Rough figures, taken from calculations and perturbed at random.

Turning to Ge on Si's site next to vanadium (V, which isn't a vacancy) on Si's site in 4H-SiC (P63mc), the approximate HSE06 (+/0) donor level below the conduction band amounts to about 1.66 eV.
Approximate HSE06 predicts the (-/2-) double acceptor level below the conduction band for Zn replacing Ga next to Zn replacing Ga (ZnGa–ZnGa) in zinc-blende gallium(III) arsenide to be about 1.2 eV.
With the approximate HSE06 functional, the (0/-) acceptor level below the conduction band for Al replacing Ge next to Si replacing Ge (AlGe–SiGe) in tetragonal germanium oxide works out to 3.3 eV.
Estimated (3+/2+) triple donor level below the conduction band for N on O's site next to N on O's site in theta-Al2O3 (C2/m) (approximate HSE06): about 5.5 eV.
For the (2+/+) double donor level below the conduction band of Zn replacing Al next to Zn replacing Al (ZnAl–ZnAl) in α-aluminium oxide, approximate HSE06 yields 8.0 eV.
